Approximate values from a learned model for materials that may not exist (not calculations)

Sr0.62Si0.38O1.11N0.18 glass / an ML model of a learned potential / density: 3.9 g/cm³
Ge12Si23Sb20Te20S25 glass (at.%) / an ML model of a learned potential / density: 3.9 g/cm³
Y2O3–Al2O3–Sc2O3–SiO2 glass (43.4 mol% Y2O3, 33 mol% Al2O3, 12.3 mol% Sc2O3, 11.3 mol% SiO2) / an ML model of a learned potential / density: 4.2 g/cm³
Sc2O3–Al2O3–Ta2O5 glass (61 mol% Sc2O3, 27 mol% Al2O3, 12 mol% Ta2O5) / an ML model of a learned potential / density: 4.4 g/cm³
As33Te55S12 glass (at.%) / an ML model of a learned potential / density: 5.1 g/cm³
Si0.63Al0.37O0.91N0.6 glass / an ML model of a learned potential / density: 2.8 g/cm³
amorphous Ge28Si6Se66 / an ML model of a learned potential / density: 3.8 g/cm³
amorphous As74Ta26 oxide / an ML model of a learned potential / density: 4.6 g/cm³
amorphous Si93La7 oxide / an ML model of a learned potential / density: 2.4 g/cm³
GeO2–Y2O3 glass (78 mol% GeO2, 22 mol% Y2O3) / an ML model of a learned potential / density: 4.2 g/cm³
Si0.51Sc0.31Ta0.18O1.07N0.58 glass / an ML model of a learned potential / density: 4.2 g/cm³
Ga42Si32Se26 glass (at.%) / an ML model of a learned potential / density: 4.3 g/cm³
As23Te50Se27 glass (at.%) / an ML model of a learned potential / density: 5.1 g/cm³
amorphous Si64Ta16Sr16Ti4 oxynitride with 23% N / an ML model of a learned potential / density: 3.8 g/cm³
Si18P42Se40 glass (at.%) / an ML model of a learned potential / density: 3.1 g/cm³
amorphous Si72Sr17Ti11 oxynitride with 7% N / an ML model of a learned potential / density: 2.8 g/cm³
Ge21Si8As28Te43 glass (at.%) / an ML model of a learned potential / density: 4.9 g/cm³
Al2O3–MgO–SrO glass (29 mol% Al2O3, 50.3 mol% MgO, 20.6 mol% SrO) / an ML model of a learned potential / density: 3.2 g/cm³
Si0.46Al0.36Y0.18O1.15N0.38 glass / an ML model of a learned potential / density: 3.3 g/cm³
SiO2–Sc2O3–TiO2–Y2O3 glass (59.4 mol% SiO2, 11.5 mol% Sc2O3, 19.4 mol% TiO2, 9.7 mol% Y2O3) / an ML model of a learned potential / density: 3.2 g/cm³
amorphous Al0.66Si0.34O1.133N0.358 / an ML model of a learned potential / density: 2.8 g/cm³
SiO2–Al2O3–MgO glass (70 mol% SiO2, 25 mol% Al2O3, 5 mol% MgO) / an ML model of a learned potential / density: 2.4 g/cm³
amorphous Ge38Si17S45 / an ML model of a learned potential / density: 2.9 g/cm³
amorphous Si93Ta5Sr2 oxide / an ML model of a learned potential / density: 2.5 g/cm³